Rough figures, taken from calculations and perturbed at random

{"compound": "alpha-quartz SiO2", "space_group": "P3221", "system": "Sn on Si's site next to a vacancy of Si", "method": "approximate HSE06", "remark": "Sn_Si–v_Si(-2) can rearrange into a lower defect; Sn_Si–v_Si(-2) may not be converged; Sn_Si–v_Si(-4) may not be converged; Sn_Si–v_Si can rearrange into a lower defect", "transition level (2-/4-) above Ev [eV]": 5.37}
{"compound": "ZnSe", "space_group": "F-43m, cubic", "system": "Pd_i diffusion, zinc-blende, charge state 0", "method": "approximate r²SCAN", "remark": "The lowest form's or the saddle's largest moves, in the smaller cell and then in HSE06, add up to over 0.8 Å, so HSE06's value is less sure", "migration barrier in all three dimensions [eV]": 0.01}
{"compound": "cubic Y2O3", "space_group": "Ia-3, cubic", "system": "zirconium–hydrogen complex (Zr_Y–H_i)", "method": "approximate HSE06", "acceptor ionization energy (0/-) [eV]": 5.07}
{"compound": "ZrO2", "space_group": "P2_1/c, monoclinic", "system": "vacancy-assisted diffusion of substitutional tantalum on zirconium sites, monoclinic, charge state -3", "method": "approximate HSE06", "migration barrier height along [0 0 1] [eV]": 2.96}
{"compound": "WS2", "space_group": "P6_3/mmc, hexagonal", "system": "Ge_i diffusion, bulk 2H, charge state 0", "method": "approximate r²SCAN", "remark": "r2SCAN's barrier changed by -0.12 eV from the smaller supercell to the larger, so it may not be converged in the cell's size", "(0 0 1) in-plane migration barrier [eV]": 0.86}
{"compound": "wurtzite ZnO", "space_group": "P63mc", "system": "Mg on Zn's site next to Sn on Zn's site", "method": "approximate HSE06", "binding energy Eb (positive if bound) for Mg_Zn^0 + Sn_Zn^+ ⇌ (Mg_Zn–Sn_Zn)^+ [eV]": -0.16}
{"compound": "Si2N2O", "space_group": "Cmc2_1, orthorhombic", "system": "Mo_i diffusion, orthorhombic, charge state +2, unpaired electrons: 4", "method": "approximate r²SCAN", "migration barrier height along [0 0 1] [eV]": 0.38}
{"compound": "diamond cubic Si", "system": "zinc–carbon complex (Zn_Si–C_i)", "method": "approximate HSE06", "remark": "Zn_Si–C_i can rearrange into a lower defect", "binding energy Eb (positive if bound) for Zn_Si^2- + C_i^0 ⇌ (Zn_Si–C_i)^2- [eV]": 1.01}
{"compound": "zinc-blende GaAs", "system": "arsenic–selenium complex (AsGa–SeAs)", "method": "approximate HSE06", "binding energy Eb (positive if bound) for neutral pair from neutral constituents [eV]": 1.19}
{"compound": "ordered Hf0.5Zr0.5O2", "space_group": "Pc, monoclinic", "system": "gallium–titanium complex (GaHf–TiHf), alloy with ordered site occupancy", "method": "approximate HSE06", "remark": "the host may rearrange around Ga_Hf–Ti_Hf(+1)", "donor level (+/0) above Ev [eV]": 1.19}
{"compound": "m-HfO2", "system": "silicon–tantalum complex (SiHf–TaHf)", "method": "approximate HSE06", "remark": "some electrons of Si_Hf–Ta_Hf(-2) may be the host's own; some electrons of Si_Hf–Ta_Hf(-3) may be the host's own", "triple acceptor level (2-/3-) above Ev [eV]": 5.69}
{"compound": "beta-Ga2O3", "space_group": "C2/m, monoclinic", "system": "lithium–silicon complex (LiGa–SiGa)", "method": "approximate HSE06", "binding energy Eb (positive if bound) for Li_Ga^- + Si_Ga^+ ⇌ (Li_Ga–Si_Ga)^0 [eV]": 0.64}
{"compound": "ordered In0.5Ga0.5As", "space_group": "P-4m2, tetragonal", "system": "C_i diffusion, ordered zinc-blende, charge state +2", "method": "approximate HSE06", "(0 0 1) in-plane migration barrier [eV]": 1.04}
{"compound": "wurtzite GaN", "space_group": "P6_3mc, hexagonal", "system": "aluminum–tin complex (AlGa–SnGa)", "method": "approximate HSE06", "binding energy Eb (positive if bound) for neutral pair from neutral constituents [eV]": 0.09}
{"compound": "4H-SiC", "system": "boron–beryllium complex (BC–BeSi)", "method": "approximate HSE06", "remark": "B_C–Be_Si(+2) can rearrange into a lower defect; B_C–Be_Si(+2) has rearranged away from the named sites; B_C–Be_Si can rearrange into a lower defect", "transition level (2+/-) below Ec [eV]": 2.18}
{"compound": "alpha-Al2O3", "system": "magnesium–nitrogen complex (MgAl–NO)", "method": "approximate HSE06", "binding energy Eb (positive if bound) for neutral pair from neutral constituents [eV]": 1.06}
{"compound": "CdTe", "space_group": "F-43m", "system": "vanadium migration by the interstitial mechanism, zinc-blende, charge +2, unpaired electrons: 3", "method": "approximate r²SCAN", "remark": "The search reached its limit of time before it had tried every likely hop, so a lower path is likelier than usual; By the program's test, r2SCAN's top is a crossing of two electronic states, and not a smooth saddle", "migration barrier in all three dimensions [eV]": 0.74}
{"compound": "TiO2", "space_group": "P4_2/mnm, tetragonal", "system": "vacancy-assisted diffusion of substitutional tungsten on titanium sites, rutile, charge state -2", "method": "approximate HSE06", "migration barrier height along [0 0 1] [eV]": 2.15}
{"compound": "zinc-blende AlAs", "space_group": "F-43m", "system": "Si on Al's site next to Te on As's site", "method": "approximate HSE06", "binding energy Eb (positive if bound) for neutral pair from neutral constituents [eV]": 1.16}
{"compound": "β-Si3N4", "space_group": "P6_3/m, hexagonal", "system": "carbon–hafnium complex (CN–HfSi)", "method": "approximate HSE06", "acceptor ionization energy (0/-) [eV]": 1.75}
{"compound": "2H-MoS2", "space_group": "P63/mmc", "system": "vacancy of Mo next to interstitial H", "method": "approximate HSE06", "binding energy Eb (positive if bound) for neutral pair from neutral constituents [eV]": 2.14}
{"compound": "La2O3", "space_group": "P-3m1, trigonal", "system": "C_i diffusion, hexagonal, charge state +4", "method": "approximate r²SCAN", "remark": "The lowest form's or the saddle's largest moves, in the smaller cell and then in HSE06, add up to over 0.8 Å, so HSE06's value is less sure", "(0 0 1) in-plane migration barrier [eV]": 1.91}
{"compound": "w-AlN", "system": "calcium–calcium complex (CaAl–CaAl)", "method": "approximate HSE06", "binding energy Eb (positive if bound) for Ca_Al^0 + Ca_Al^+ ⇌ (Ca_Al–Ca_Al)^+ [eV]": 0.11}
{"compound": "zircon (ZrSiO4)", "system": "fluorine–vacancy complex (FO–VZr)", "method": "approximate HSE06", "remark": "the host may rearrange around F_O–v_Zr(+1)", "transition level (+/-) above Ev [eV]": 0.95}